Output of a DFT surrogate for materials that may not exist

Q: What does ML-r²SCAN give for Ag<sub>2</sub>SrGeS<sub>4</sub> [I222]?
A: The ε<sub>∞</sub> (r2SCAN) is 6.1.

Task: estimate the ML-r2SCANh result for Zr<sub>3</sub>Ca<sub>2</sub>O<sub>8</sub> [P-1].
Answer: optical permittivity ε<sub>opt</sub> 3.7

Q: What does ML-r²SCAN give for GaZn<sub>4</sub>Au<sub>3</sub>Li<sub>10</sub>Si<sub>2</sub>As<sub>10</sub> [C222]?
A: The ε<sub>∞</sub> (r2SCAN) is 13.

Task: estimate the ML-r²SCAN result for SrKB<sub>5</sub>O<sub>9</sub> [P2<sub>1</sub>/c].
Answer: optical permittivity ε<sub>opt</sub> 2.5

Task: estimate the ML-HSE result for CdC<sub>2</sub>H<sub>3</sub>PO<sub>3</sub>·H<sub>2</sub>O [Pmn2<sub>1</sub>].
Answer: optical permittivity ε<sub>opt</sub> 2.7

Q: What does ML-r2SCAN0 give for Ru<sub>3</sub>Ba<sub>2</sub>O<sub>8</sub> [P2<sub>1</sub>/m]?
A: The optical permittivity ε<sub>opt</sub> is 5.4.

Q: What does ML-HSE give for Ta<sub>2</sub>Ti<sub>2</sub>LaLi<sub>3</sub>O<sub>12</sub> [Pn-3]?
A: The optical permittivity ε<sub>opt</sub> is 5.0.

Task: estimate the ML-HSE result for GaInMnScTe<sub>5</sub>H [P-1].
Answer: optical permittivity ε<sub>opt</sub> 8

Task: estimate the ML-r²SCAN result for GaY3O6 [Cc].
Answer: ε<sub>∞</sub> (r2SCAN) 3.8

Task: estimate the ML-r²SCAN result for In<sub>4</sub>ZnAs<sub>4</sub>S [Cmc2<sub>1</sub>].
Answer: ε<sub>∞</sub> (r2SCAN) 11

Task: estimate the ML-HSE result for ScAgCdS<sub>2</sub>O [Cmcm].
Answer: optical permittivity ε<sub>opt</sub> 6.6

Task: estimate the ML-HSE result for Bi<sub>2</sub>Te<sub>2</sub>S [R3m].
Answer: optical permittivity ε<sub>opt</sub> 19

Q: What does ML-r²SCAN give for Cs2In2Sb2O7 [P-3m1]?
A: The optical permittivity ε<sub>opt</sub> is 3.2.

Q: What does ML-HSE06, on the structure from r2SCAN give for Al<sub>2</sub>O<sub>6</sub>Se [C2/c]?
A: The optical permittivity ε<sub>opt</sub> is 2.7.

Task: estimate the ML-r2SCANh result for SrBr<sub>2</sub>O<sub>6</sub> [Fdd2].
Answer: optical permittivity ε<sub>opt</sub> 2.8

Task: estimate the ML-HSE result for SmAlO<sub>3</sub> [P-62m].
Answer: optical permittivity ε<sub>opt</sub> 3.9